Properties predicted by machine learning for real and hypothetical materials.

| formula | space group | system | method | remark | result |
|---|---|---|---|---|---|
| monolayer phosphorene on a Mo(111) electrode | - | - | ML-r2SCAN+rVV10 | - | unrelaxed work of separation 5.60 J/m² |
| monolayer WSi₂N₄ on a HfN(100) electrode | - | - | ML-r2SCAN+rVV10 | - | unrelaxed work of separation 0.70 J/m² |
| amorphous Si52La33Ga15 oxide | - | - | ML-DFT-r2SCAN | a learned potential made the glass | formation energy -3.13 eV/atom |
| magnesium manganese tin oxide (Mg₂MnSnO₆) | R3, no. 146 | - | ML-r2SCAN+U | - | bulk modulus 185 GPa |
| Ag(001) coating on InTaO₄(1̄11) | - | - | ML-r2SCAN+rVV10 with HSE06 band edges | - | electron barrier 2.05 eV |
| tantalum molybdenum nitride (TaMoN) | P4/nmm, no. 129 | - | ML-r2SCAN, quasi-harmonic to first order | - | mean linear thermal expansion at 300 K by r2SCAN 5.3 10⁻⁶/K |
| Ag(001) on YAlO3(001) (orthorhombic perovskite structure) | - | - | ML-r2SCAN+rVV10 with HSE06 band edges | - | electron barrier 3.55 eV |
| Pm-3m Ti3AlN(111) on C2/c CaGa4O7(110) | - | - | ML-r2SCAN+rVV10 with HSE06 band edges | this method failed a lab check | electron barrier 0.29 eV |
| MAX-phase Zr₂InN(0001) grown on trigonal CaMg₂Bi₂(101̄1) | - | - | ML-r2SCAN+rVV10 | this method failed a lab check | work of separation 1.72 J/m² |
| corundum-type Cr₂O₃(101̄1) grown on rhombohedral Bi₂Se₃(0001) | - | - | ML-r2SCAN+rVV10 with HSE06 band edges | - | valence offset (film less substrate) -1.19 eV |
| La₅Cr₂Ga₃P₅F₅ | P4/mmm, no. 123 | - | ML-DFT-r2SCAN | - | shear modulus 43.3 GPa |
| intermetallic Mg₂NiAl | P6₃/mmc, no. 194 | (0001) face | ML-DFT-r2SCAN | - | work function 2.96 eV |